Estimates from a network trained on simulations for real and hypothetical materials (not simulated directly):

Ba(110) on Hf-ended SrHfO3(101) (orthorhombic perovskite structure) | ML-r²SCAN+rVV10 (remark: this method failed a lab check) | interfacial work of separation 1.34 J/m2
K2Cr3Hf4Si3O24 [C2] | ML-r2SCAN | electronic contribution to the dielectric constant 3.34
amorphous SiO2–HfO2 dielectric stack incorporating a layer of W–Na–O with cation fractions of 75% W and 25% Na | ML-r2SCAN (remark: a learned potential made the glass; this method failed a lab check; the HfO2 is largely crystalline) | ΔVth -0.670 V
monoclinic RuInSr2O6 [C2/m, #12] | ML-r2SCAN | modulus of rigidity 58 GPa
orthorhombic MgCu2SiO4 [Pmn21, #31], Cu–Mg exchange defect, charge: 0 | ML-r2SCAN | defect formation energy E_form of a closely spaced antisite pair 0.36 eV
YZn12/AlGaN2 (000-1) | ML-r²SCAN with HSE06 band edges (remark: this method failed a lab check) | electron barrier height 2.20 eV
Ca0.5Pb0.5TiO3–KNbO3 heterointerface, pseudomorphic on AgNbO3(001) | an ML model of a dielectric-dependent hybrid with spin–orbit coupling (remark: this method failed a lab check) | Ec(KNbO3) - Ec(Ca0.5Pb0.5TiO3) -0.70 eV
P63/mmc Ho(0001) on P-62m CaP(10-10) | ML-r²SCAN+rVV10 with HSE06 band edges (remark: this method failed a lab check; 4f levels left out) | electron barrier height 0.14 eV
Mg5O6 [C2/m], neutral O vacancy, O-rich | ML-r2SCAN | energy of formation 1.91 eV
monoclinic AuRhSb4 [P21/c, #14] | ML-r2SCAN | ρ(300 K) 42.2 μΩ·cm
monoclinic AgSr4O(0 0 1) [P21/m, #11] | ML-r²SCAN+rVV10 | work function 2.73 eV
orthorhombic Ga56YSi12 [Pmmm, #47] | ML-r2SCAN | modulus of rigidity 23.6 GPa